crystal & system & method & median mean free path of heat-carrying phonons [nm] \\
\hline
M′-neodymium orthotantalate & at 300 K & ML-r2SCAN meta-GGA & 34.1 \\